{"formula": "Pd6PtBi2 intermetallic", "sg": "C2/m", "xc": "ML-DFT-r2SCAN", "intensity reflection coefficient at 633 nm [%]": 61.8}
{"formula": "LaYAu intermetallic", "sg": "Amm2", "xc": "ML-DFT-r2SCAN", "interband imaginary permittivity ε″ at 1.5 eV": 25.6}
{"formula": "BaAg2NiV2O8", "sg": "P-1", "xc": "ML-r2SCAN shifted to the HSE06 gap", "direct absorption onset at α = 1 μm⁻¹ [eV]": 4.00}
{"formula": "CdZnTe2(100) (P-4m2) [zincblende (110)] on a C(111) (Fd-3m) substrate", "xc": "ML-r2SCAN+rVV10", "shortest nearest-neighbour distance across the interface [angstrom]": 2.11}
{"formula": "Y4AlSiO8N", "sg": "P-1", "xc": "ML-DFT-r2SCAN", "crystallographic density D_x [g cm⁻³]": 4.86}
{"formula": "Ni3MnPd4 intermetallic", "sg": "P4/mmm", "xc": "ML-DFT-r2SCAN", "spin polarization at the Fermi level [%]": -69}
{"formula": "ScB2(0001) (P6/mmm) on a NdGa2(10-11) (P6/mmm) substrate, lattice match 3", "xc": "ML-r2SCAN+rVV10", "contact potential difference Φ(ScB2) − Φ(NdGa2) [eV]": 1.72}
{"formula": "La8Co2Ru intermetallic", "sg": "C2/m", "xc": "ML-DFT-r2SCAN", "interband imaginary permittivity ε″ at 3 eV": 13.6}
{"formula": "ordered Hg0.5Zn0.5O", "sg": "R-3m", "case": "at 300 kelvin", "xc": "ML-DFT-r2SCAN", "τ_median of heat-conducting phonons [ps]": 8.2}
{"formula": "AlRu2Cu intermetallic", "sg": "Pmmn", "xc": "ML-DFT-r2SCAN", "ρ × λ (best axis) [×10⁻¹⁶ Ω m²]": 8.4}
{"formula": "NpPO4", "sg": "P-4b2", "xc": "ML-DFT-r2SCAN", "elastic stiffness constant C13 [GPa]": 92}
{"formula": "Mg2Se7S2", "sg": "Pbca", "case": "at 300 kelvin", "xc": "ML-DFT-r2SCAN", "thermal diffusivity of the lattice [mm²/s]": 0.70}
{"formula": "Mg3Al6SeS12", "sg": "R-3m", "xc": "ML-DFT-r2SCAN", "E_g (r2SCAN, no SOC) [eV]": 1.95}
{"formula": "LuAu10Zn2", "sg": "Fmmm", "xc": "ML-DFT-r2SCAN", "bandwidth of hyperbolic dispersion [eV]": 0.000}
{"formula": "TlAgSn2Cl6 (thallium silver tin chloride)", "sg": "R3", "xc": "ML-r2SCAN+rVV10", "effective electron mass in the c direction [m0]": 1.48}
{"formula": "Rb2CeMnO4 (rubidium cerium manganese oxide)", "sg": "P2/m", "xc": "ML-DFT-r2SCAN", "formation energy with SOC [eV per atom]": -2.45}